Surrogate-model predictions

ML-predicted HSE06 predicts that the nearest-neighbour configuration of an interstitial Al atom and the Sc_Al substitutional defect in zinc-blende AlAs has a binding energy (positive if they attract) (Fermi level at the conduction band's bottom) of 0.29 eV.

ML-predicted HSE06 gives a complex of substitutional Mg on the Ga sublattice and W at a Ga site in wurtzite GaN a Fermi-level-dependent binding energy at mid-gap of 1.04 eV.

ML-estimated HSE06 gives Fe substituting for Hf paired with Y occupying one Hf site at nearest-neighbour distance in monoclinic HfO2 (remark: shallow levels aren't counted) a -1/-2 level relative to the VBM of 1.48 eV.

surrogate HSE06 gives the Se_O-Ta_Hf complex in HfZrO4 (space group Pc) (an ordered alloy) a binding energy of the complex formed via Se_O(+2) + Ta_Hf(+1) → Se_O–Ta_Hf(+3) of -0.05 eV.